## Al2YF4 in No. 63
ML-DFT (r2SCAN) results
bulk resistivity at room temperature: 41.0 uOhm cm

## TiRhMn in P-62m, (11-21) surface
ML-DFT (r2SCAN) results
E_surf: 1.97 J/m²

## Pt3Ce7 in No. 186
ML-DFT (r2SCAN) results
estimated band gap: 0.00 eV

## TlLuC2O6 in No. 15
ML-DFT (r2SCAN) results
ε_s: 11.8

## amorphous Ge27As13Se60
ML-r2SCAN with HSE06's shift results
remark: a learned potential made the glass; this method failed a lab check
estimated Tauc gap: 1.50 eV

## amorphous SiO2/HfO2 stack with an oxide layer whose cations are 75% rubidium and 25% indium
ML-DFT (r2SCAN) results
remark: a learned potential made the glass; this method failed a lab check; the HfO2 is largely crystalline
V_t shift: -1.706 V

## amorphous 74.6HfO2-17.3ZrO2-8.1Al2O3 (mol%)
ML-DFT (r2SCAN) results
remark: a learned potential made the glass
static dielectric constant: 18.6

## KTa0.25Sb0.75O3/PbZr0.5Sn0.5O3 on SrTiO3(001)
an ML model of a dielectric-dependent hybrid + SOC results
remark: this method failed a lab check
conduction-band offset (PbZr0.5Sn0.5O3 minus KTa0.25Sb0.75O3): 1.19 eV